Output of a DFT surrogate for materials that may not exist (not simulated directly):

compound  symmetry  method  static dielectric constant ε_0
CsAuCl₃  I4/mmm  ML-r2SCAN and r2SCAN+rVV10  14.0
LaYCrO₆  P-1  ML-r2SCAN  14.8
BaTa₂S₆  Cm  ML-r2SCAN and r2SCAN+rVV10  24.9
PbNb2O6  Pbcn  ML-HSE06  37.9
ZnNbO3F  C2/m  ML-r2SCAN  13.6
La₃CsBaSe₇  P6₃  ML-r2SCAN and r2SCAN+rVV10  14.9
YIn2CrS6  Cmmm  ML-r2SCAN  17.0
sodium metabismuthate (NaBiO₃)  R3c  ML-r2SCAN  15.4
BaSrH3Br  P3m1  ML-r2SCAN  10.1
RbAgThS₃  Cmcm  ML-r2SCAN  11.9
Si₂₉C₃₁  Cm  ML-r2SCAN  9.8
RbNbS5  P21/c  ML-r2SCAN+rVV10  9.1